Estimated by a model fitted to DFT

a rhombohedral barium hexafluorostannate (11-20)/cubic sodium selenide (111) junction was studied in ML-predicted r2SCAN+rVV10, where its ideal work of separation equals 0.41 J/m2.
Within ML-predicted r2SCAN+rVV10, CoSi$_{2}$(111) covered by TmTl(110) is found to have an ideal work of separation of 2.56 J/m2.
Hf$_{2}$Si(101) covered by TaAs$_{2}$(10$\bar{1}$) was studied in ML-predicted r2SCAN+rVV10, where its ideal work of separation equals 2.52 J/m2.
I4/mmm MoSi2(101) on R-3m Ba2PCl(0001) was studied in ML-predicted r2SCAN+rVV10 (remark: this method failed a lab check: work of separation), where its ideal work of separation equals 0.6 J/m2.
Within ML-predicted r2SCAN+rVV10, Fm-3m Ir(111) on P63/mcm Zr5Al3C(0001) is found to have an ideal work of separation of 5.23 J/m2.
Within ML-predicted r2SCAN+rVV10, ZrTe$_{3}$(10$\bar{1}$) covered by Pd$_{3}$Sn(110) is found to have an ideal work of separation of 2.04 J/m2.
Within ML-predicted r2SCAN+rVV10, Al(111) on ZnF2(100) (rutile structure) (remark: this method has passed no lab check, and failed one on pairs that react) is found to have an ideal work of separation of 0.95 J/m2.
Within ML-predicted r2SCAN+rVV10, RbTmS$_{2}$(0001) covered by 1T'-MoTe$_{2}$(001) (remark: this method failed a lab check: work of separation) is found to have an ideal work of separation of 0.26 J/m2.
Cr$_{3}$C$_{2}$(001) covered by fcc Co(110) was studied in ML-predicted r2SCAN+rVV10, where its ideal work of separation equals 4.81 J/m2.
Bi$_{2}$Se$_{3}$(0001) covered by BaMg$_{2}$Bi$_{2}$(0001) was studied in ML-predicted r2SCAN+rVV10, where its ideal work of separation equals 0.4 J/m2.
Au(100) covered by NdB$_{6}$(111) was studied in ML-predicted r2SCAN+rVV10, where its ideal work of separation equals 1.93 J/m2.
Pm-3m HoMg(100) on P63/mmc Tm(10-10) was studied in ML-predicted r2SCAN+rVV10, where its ideal work of separation equals 2.05 J/m2.
a Co(0001)/LaAlO$_{3}$(10$\bar{1}$4) (rhombohedral perovskite type) stack was studied in ML-predicted r2SCAN+rVV10 (remark: this method failed a lab check: a work of adhesion's change between two substrates), where its ideal work of separation equals 1.36 J/m2.
Within ML-predicted r2SCAN+rVV10, TiRe(100) covered by Bi(01$\bar{1}$2) is found to have an ideal work of separation of 2.59 J/m2.
Within ML-predicted r2SCAN+rVV10, YCu$_{5}$(0001) covered by Ni$_{3}$Si(111) is found to have an ideal work of separation of 3.83 J/m2.
Within ML-predicted r2SCAN+rVV10, Tc(10$\bar{1}$0) covered by MnPd(001) is found to have an ideal work of separation of 4.48 J/m2.
ZnGeN$_{2}$(010) covered by PtGe(001) was studied in ML-predicted r2SCAN+rVV10 (remark: this method failed a lab check: work of separation), where its ideal work of separation equals 2.2 J/m2.
Within ML-predicted r2SCAN+rVV10, PtSn(10$\bar{1}$0) covered by PrMg(100) is found to have an ideal work of separation of 2.65 J/m2.
I4/mcm Ba3TiS5(001) on Im-3 IrP3(100) was studied in ML-predicted r2SCAN+rVV10, where its ideal work of separation equals 1.23 J/m2.
Within ML-predicted r2SCAN+rVV10, RuAl$_{2}$(101) covered by AlN(10$\bar{1}$0) is found to have an ideal work of separation of 2.12 J/m2.
WC(10$\bar{1}$0) covered by CoSi(100) was studied in ML-predicted r2SCAN+rVV10, where its ideal work of separation equals 4.05 J/m2.
SrMnO$_{3}$(111) covered by Ti$_{3}$InN(111) was studied in ML-predicted r2SCAN+rVV10 (remark: this method failed a lab check: work of separation), where its ideal work of separation equals 3.74 J/m2.
MoP$_{2}$(111) covered by YbHg(111) was studied in ML-predicted r2SCAN+rVV10, where its ideal work of separation equals 2.15 J/m2.
Ru$_{5}$Si$_{3}$(110) covered by Rh(111) was studied in ML-predicted r2SCAN+rVV10, where its ideal work of separation equals 4.49 J/m2.